Machine-learning estimates, not calculations

* gold(111)/V3Sb(110) junction: estimated r2SCAN+rVV10 work of separation (WoS) 3.94 J m-2
* ZrNi3(0001)/cobalt monosilicide (111) junction: estimated r2SCAN+rVV10 work of separation (WoS) 4.05 J m-2
* hafnium(10-11)/Co2MnSi(110) junction: estimated r2SCAN+rVV10 work of separation (WoS) 4.27 J m-2
* hafnium disulfide (0001)/MgSe2(110) junction: estimated r2SCAN+rVV10 work of separation (WoS) 0.24 J m-2
* indium monoselenide (0001) [P-6m2]/ruthenium monosilicide (100) junction: estimated r2SCAN+rVV10 work of separation (WoS) 0.8 J m-2
* dinickel germanide (100)/Nb3Au(100) junction: estimated r2SCAN+rVV10 work of separation (WoS) 3.89 J m-2
* cesium hexafluorogermanate (110)/cuprous oxide (110) junction: estimated r2SCAN+rVV10 work of separation (WoS) 0.45 J m-2
* Im-3m Mo(110) on P-6m2 ZrTe(10-11): estimated r2SCAN+rVV10 work of separation (WoS) 3.32 J m-2